Surrogate-model predictions

Calculations on Ca4As2O (101) with an Ag (100) overlayer with ML-estimated r2SCAN+rVV10 (remark: this method failed a lab check: work of separation) yield a work of separation of 1.16 J/m².

With ML-estimated r2SCAN+rVV10, we obtain for InGaSb2 (100) [zincblende (110)] with a TiGa3 (001) overlayer (remark: this method failed a lab check: work of separation) a work of separation of 1.47 J/m².